Properties predicted by machine learning

Calculations on a (10-12)-oriented CuLuO2 surface in P6_3/mmc, no. 194 (from the bulk band edges) with ML-r2SCAN meta-GGA yield an ionization energy of 4.56 eV.
Calculations on the Ga0.0625Al0.9375As/In0.6875Al0.25Ga0.0625As0.9375P0.0625 heterojunction on a (110) GaAs substrate with ML-HSE06 + SOC (remark: this method failed a lab check) yield a CBO (In0.6875Al0.25Ga0.0625As0.9375P0.0625 relative to Al0.9375Ga0.0625As) of -0.34 eV.